Q: What does ML-r²SCAN give for a neutral Mn-site vacancy (V(Mn)) in cubic MnGa12 (space group #204) (Mn-rich chemical potentials)?
A: The E_form is 1.66 eV.

Q: What does ML-r²SCAN give for a neutral Y-site vacancy (V(Y)) in rhombohedral Y6BiO12 (space group #148) (Y-rich chemical potentials)?
A: The E_form is 12.46 eV.

Q: What does ML-r²SCAN give for a neutral Co-site vacancy (v(Co)) in tetragonal VCoGa2 (space group #139) (Co-rich chemical potentials)?
A: The E_form is 0.67 eV.

Q: What does ML-r²SCAN+rVV10 give for a neutral Se vacancy in Ag3Mg2In3Se8 (space group P-4) (Se-rich)?
A: The E_form is 2.29 eV.

Q: What does ML-r²SCAN give for a neutral O-site vacancy (V(O)) in hexagonal ZrMoO2 (space group #187) (O-rich chemical potentials)?
A: The E_form is 4.69 eV.

Q: What does ML-r²SCAN give for a neutral W-site vacancy (V(W)) in rhombohedral La6WO12 (space group #148) (W-rich chemical potentials)?
A: The E_form is 15.56 eV.

Task: estimate the ML-r²SCAN result for a neutral W vacancy in WRuB2 (space group Pmmn) (W-rich).
Answer: E_form 1.38 eV

Task: estimate the ML-r²SCAN+rVV10 result for a neutral Cu-site vacancy (V(Cu)) in cubic Sc2ZnCu (space group #225) (Cu-rich chemical potentials).
Answer: E_form 1.20 eV

Q: What does ML-r²SCAN give for a neutral O vacancy in Ti4W2O (space group Fd-3m) (O-rich)?
A: The E_form is 6.04 eV.

Task: estimate the ML-r²SCAN result for a neutral Nd vacancy in NdNiIn4 (space group Cmcm) (Nd-rich).
Answer: E_form 2.69 eV

Task: estimate the ML-r²SCAN result for a neutral C-site vacancy (V(C)) in cubic Gd3SiC (space group #221) (C-rich chemical potentials).
Answer: E_form 0.92 eV

Task: estimate the ML-r²SCAN+rVV10 result for a neutral Te vacancy in CsTlTe (space group P21/m) (Te-rich).
Answer: E_form 2.80 eV

Task: estimate the ML-r²SCAN result for a neutral Zr-site vacancy (V(Zr)) in rhombohedral Zr2Au4C5 (space group #166) (Zr-rich chemical potentials).
Answer: E_form 5.76 eV

Q: What does ML-r²SCAN give for a neutral Ni-site vacancy (V(Ni)) in monoclinic La3NiN6 (space group #10) (Ni-rich chemical potentials)?
A: The E_form is 1.24 eV.

Q: What does ML-r²SCAN give for a neutral N-site vacancy (V(N)) in rhombohedral Cr6N5 (space group #148) (N-rich chemical potentials)?
A: The E_form is 1.74 eV.

Task: estimate the ML-r²SCAN result for a neutral Pt-site vacancy (V(Pt)) in orthorhombic Li8MgGe9Pt15 (space group #42) (Pt-rich chemical potentials).
Answer: E_form 0.38 eV

Q: What does ML-r²SCAN give for a neutral W-site vacancy (V(W)) in orthorhombic W3CoC4 (space group #71) (W-rich chemical potentials)?
A: The E_form is 3.29 eV.

Task: estimate the ML-r²SCAN result for a neutral Co vacancy in Ti5CoSb2 (space group I4/mcm) (Co-rich).
Answer: E_form 1.69 eV

Task: estimate the ML-r²SCAN result for a neutral Pb vacancy in Hf4P4PbC6 (space group Cmcm) (Pb-rich).
Answer: E_form 0.95 eV

Task: estimate the ML-r²SCAN result for a neutral Ga vacancy in GdGa (space group Pm-3m) (Ga-rich).
Answer: E_form 1.36 eV

Q: What does ML-r²SCAN give for a neutral O-site vacancy (V(O)) in cubic Sr4MgNb3O12 (space group #229) (O-rich chemical potentials)?
A: The E_form is 6.12 eV.

Q: What does ML-r²SCAN give for a neutral Ru-site vacancy (V(Ru)) in orthorhombic ZrNbSi2Ru2 (space group #62) (Ru-rich chemical potentials)?
A: The E_form is 2.17 eV.

Q: What does ML-r²SCAN give for a neutral S vacancy in Y2S3 (space group I41/amd) (S-rich)?
A: The E_form is 4.44 eV.

Task: estimate the ML-r²SCAN result for a neutral Zn vacancy in MgCu5Zn2 (space group P4/mmm) (Zn-rich).
Answer: E_form 1.12 eV